Wherever a method is named below, the value is a machine-learned estimate of what it would give, not a calculation or measurement. Some random noise has been added.

Result for Al at a site normally held by Si sitting between the ErZn12 film and the SiGe(110) surface (remark: an idealized interface), surrogate r2SCAN level, dopant segregation energy (positive if the dopant prefers the semiconductor interior to every interface site): about -1.12 eV.
Within the surrogate r2SCAN approximation, the minimum segregation energy (interface minus semiconductor interior, at the most favourable site) for the B_Ge substitutional defect at the interface of PdGe on Ge(001) (remark: an idealized interface) takes the value about -0.27 eV.
Evaluating the interfacial segregation energy for an interface between CoSi (FeSi type) and Ge(111) containing Pd at an interstitial site (remark: an idealized interface) with surrogate r2SCAN gives -1.5 eV.
In the surrogate r2SCAN description of Sb occupying one Si site where Hf meets Si(001) (remark: an idealized interface), the segregation energy (best interface site versus semiconductor bulk, negative values favour pile-up) is -1.0 eV.
